Estimated by a model fitted to DFT

Ta (110)/Ge (100) by ML-estimated r2SCAN+rVV10 (remark: this method failed a lab check: work of separation) -> work of separation 3.02 J/m²
Zr (0001)/CoO-terminated PtCoO2 (01−11) (delafossite type) by ML-estimated r2SCAN+rVV10 (remark: this method has passed no lab check, and failed one on pairs that react) -> work of separation 4.97 J/m²
ScS (100)/Bi2Te3 (0001) by ML-estimated r2SCAN+rVV10 (remark: this method failed a lab check: work of separation) -> work of separation 0.7 J/m²
P-3m1 Mg3Nb6O11(11-20) on F-43m CuI(110) by ML-estimated r2SCAN+rVV10 -> work of separation 0.75 J/m²
TaRu (101)/NiAs (10-10) by ML-estimated r2SCAN+rVV10 -> work of separation 3.18 J/m²
Fd-3m LaNi2(100) on P63/mmc WS2(0001) by ML-estimated r2SCAN+rVV10 (remark: this method failed a lab check: work of separation) -> work of separation 1.17 J/m²
Ni2Ge (001)/TaS2 (0001) by ML-estimated r2SCAN+rVV10 -> work of separation 1.85 J/m²
Im-3m Na(100) on Fm-3m BaS(100) by ML-estimated r2SCAN+rVV10 (remark: this method failed a lab check: work of separation) -> work of separation 0.3 J/m²
MgAg (110)/hexagonal NbN (10-11) by ML-estimated r2SCAN+rVV10 -> work of separation 2.53 J/m²
Li (110)/ZrSi2 (021) by ML-estimated r2SCAN+rVV10 -> work of separation 1.98 J/m²
P63/mmc Co(0001) on P3121 B2O3(01-11) by ML-estimated r2SCAN+rVV10 (remark: this method failed a lab check: work of separation) -> work of separation 0.44 J/m²
Rh2P (100)/Rb2HgO2 (101) by ML-estimated r2SCAN+rVV10 (remark: this method failed a lab check: work of separation) -> work of separation 1 J/m²
Zr(0001) on Li2O(111) (antifluorite structure) by ML-estimated r2SCAN+rVV10 (remark: this method failed a lab check: a work of adhesion's change between two substrates) -> work of separation 0.89 J/m²
Ta (110)/SrBr2 (100) by ML-estimated r2SCAN+rVV10 (remark: this method failed a lab check: work of separation) -> work of separation 0.83 J/m²
Pb2ZrTiO6 (100) [perovskite (110)]/MgAl2O4 (110) by ML-estimated r2SCAN+rVV10 -> work of separation 2.89 J/m²
CuRhO2 (10-14)/HfSiO4 (100) by ML-estimated r2SCAN+rVV10 -> work of separation 0.65 J/m²
WSi2 (101)/Pb (100) by ML-estimated r2SCAN+rVV10 -> work of separation 1.47 J/m²
LaBi (100)/PtTe (0001) by ML-estimated r2SCAN+rVV10 -> work of separation 0.79 J/m²
CoSi (110)/IrO2 (100) by ML-estimated r2SCAN+rVV10 -> work of separation 3.7 J/m²
Fm-3m Pt(111) on Fm-3m LaH2(111) by ML-estimated r2SCAN+rVV10 -> work of separation 3.66 J/m²
LaGa2 (10-12)/HfB2 (10-11) by ML-estimated r2SCAN+rVV10 -> work of separation 2.33 J/m²
In (110)/Si3Ge (112) [diamond structure (110)] by ML-estimated r2SCAN+rVV10 (remark: this method failed a lab check: work of separation) -> work of separation 1.52 J/m²
ZrRu (100)/VB2 (10-12) by ML-estimated r2SCAN+rVV10 -> work of separation 4.68 J/m²
TiAl3 (112)/SrCeN2 (10-14) by ML-estimated r2SCAN+rVV10 (remark: this method failed a lab check: work of separation) -> work of separation 1.77 J/m²